## ScGa3 deposited on aluminum nitride (000-1)
ML-r2SCAN with HSE06 band edges results
remark: this method failed a lab check
electron barrier: 2.2 eV

## RhPb2 deposited on cadmium selenide (0001)
ML-r2SCAN with HSE06 band edges results
remark: this method failed a lab check
electron barrier: -0.1 eV

## Nb3Ir deposited on F-terminated diamond(001)
ML-r2SCAN with HSE06 band edges results
remark: this method failed a lab check
electron barrier: 0.6 eV

## YC2 on β-Ga2O3(001)
ML-r2SCAN with HSE06 band edges results
remark: this method failed a lab check
electron barrier: 0.0 eV

## ZrW2 deposited on aluminum nitride (10-10)
ML-r2SCAN with HSE06 band edges results
remark: this method failed a lab check
electron barrier: 2.6 eV

## TaCr2 deposited on cadmium telluride (001)
ML-r2SCAN with HSE06 band edges results
remark: this method failed a lab check
electron barrier: 0.5 eV

## Au2Pb deposited on beryllium telluride (110)
ML-r2SCAN with HSE06 band edges results
remark: this method failed a lab check
electron barrier: 1.8 eV

## ZrIr2 deposited on AlGaN2(0001)
ML-r2SCAN with HSE06 band edges results
remark: this method failed a lab check
electron barrier: 1.6 eV